Task: estimate the ML-r²SCAN result for YMg3N3 (yttrium magnesium nitride) (P4/mcc).
Answer: electron effective mass m* 0.3 m_0

Q: What does ML-r2SCAN+U give for Mn5U(TaO4)6 (P1)?
A: The electron effective mass m* is 8 m_0.